Surrogate-model predictions

P3121 GeO2(10-11) on Fmmm Cs2P3(001) / ML-predicted r2SCAN+rVV10 / work of separation per unit area: 0.7 J m⁻²